# Machine-learning estimates for real and hypothetical materials

Within ML-r2SCAN+U, ZnSnCr$_2$S$_6$ (No. 146) (T = 300 K) is found to have a lattice thermal conductivity at a grain size of 100 nm of 2.97 W/(m K).
Within ML-r²SCAN, Ta$_2$Ti$_4$V$_3$Cr$_4$Si$_{11}$ (No. 148) is found to have a reflectivity at 633 nm of 52.4 %.
LiAgSn$_4$As$_6$ (No. 1) (T = 300 K) was studied in ML-r2SCAN+rVV10, where its volumetric heat capacity at constant volume equals 1.47 MJ/(m³ K).
Ra$_2$YWO$_6$ (No. 166) was studied in ML-r2SCAN+U, where its m*$_{DOS}$ (electrons) equals 1.79 m0.
YMgFe2Ga2 (Imm2) was studied in ML-r²SCAN, where its slope of ln(magnetic moment) vs. ln(volume) equals 0.78.
Pt$_3$Bi$_2$ (No. 72) was studied in ML-r²SCAN, where its estimated band gap in the presence of spin-orbit coupling equals 0.00 eV.
MgNi$_2$Rh$_3$ (No. 123) was studied in ML-r²SCAN, where its light transmittance τ$_v$ of a 10 nm layer equals 17.6 %.
Within ML-r²SCAN, ScRhPtAl (No. 69) is found to have an ε$_2$^inter(1.5 eV) of 18.0.